Machine-learning estimates, not calculations

the B-terminated dimolybdenum boride (001) (CuAl2 structure)–bismuth(0001) interface was studied in estimated r²SCAN+rVV10 (remark: this method has passed no lab check, and failed one on pairs that react), where its work of separation equals 1.12 J m-2. a film of fcc copper(100) on cubic actinium dihydride (111) was studied in estimated r²SCAN+rVV10, where its work of separation equals 1.85 J m-2. Within estimated r²SCAN+rVV10, a film of B20 PdGa(100) on cubic rubidium hexachlorotellurate (110) (remark: this method failed a lab check: work of separation) is found to have a work of separation of 0.33 J m-2. a film of CaCu5-type ThIr5(0001) on fcc palladium(110) was studied in estimated r²SCAN+rVV10, where its work of separation equals 4.22 J m-2.